formula  symmetry  functional  cohesive energy [eV per atom]
Au6Pd3Al2Mg6Y10  Cmmm  ML-r2SCAN meta-GGA  4.1